Rough figures, taken from calculations and perturbed at random.

For a Li dopant on a Ga site paired with a P dopant on a N site (LiGa–PN) in α-GaN (remark: Li_Ga–P_N(+4) can rearrange into a lower defect; Li_Ga–P_N(+4) has rearranged away from the named sites; Li_Ga–P_N(+2) can rearrange into a lower defect; Li_Ga–P_N can rearrange into a lower defect), we find the approximate HSE06 transition level below conduction band (+4/+2) to be about 3.53 eV.
Q: What is the approximate HSE06 transition level below conduction band (+1/0) for Mg on Al's site in α-Al2O3 (R-3c)? A: 7.3 eV.
With exchange and correlation described by approximate HSE06, the transition level below conduction band (+1/0) for As on Ge's site next to P on Ge's site in diamond-cubic Ge (Fd-3m) is 0.72 eV.
This section concerns an As dopant on a N site paired with a Zn dopant on a Ga site (AsN–ZnGa) in wurtzite GaN (P63mc, hexagonal) (remark: As_N–Zn_Ga can rearrange into a lower defect), whose transition level below conduction band (+1/0) in approximate HSE06 is about 2.5 eV.
